Within ML-r2SCAN with HSE06's shift, glassy Ti0.59Nb0.29Ge0.12O2.15 (remark: a learned potential made the glass; this method failed a lab check) is found to have an estimated Tauc gap energy ET of 4.1 eV.